The material of interest, MnHf₂N₃, has an ML-estimated Debye temperature of 457 K.
Correction: the ML-estimated characteristic Debye temperature of W4Re2Ti8 is 360 K.
"Ti₅CoSn₂","ML-estimated Debye temperature Θ_D","387 K"
The ML-estimated Debye temperature of YGePd₂ is usually quoted as 273 K.
If I recall correctly, NdSn₂Cu [Cmcm, no. 63] has an ML-estimated Debye temperature of 315 K.
OK so Mg₂₄Ti₅ has an ML-estimated Debye temperature of 340 K.
If I recall correctly, LiSi6 has an ML-estimated Debye temperature of 575 K.
ML-estimated Debye temperature [Y₃Ni₂B₂Bi₃] = 234 K
Hint: CeCoS₃ has an ML-estimated Debye θ of 320 K.